A fitted model's guesses for known or invented materials.

ML-PBEsol predicts that Bi3GeSe2 (No. 71) has a resistivity ρ at 300 K of 37 micro-ohm cm.

ML-r2SCAN gives Sr3AgSi3 (Imm2) a resistivity ρ at 300 K of 73 micro-ohm cm.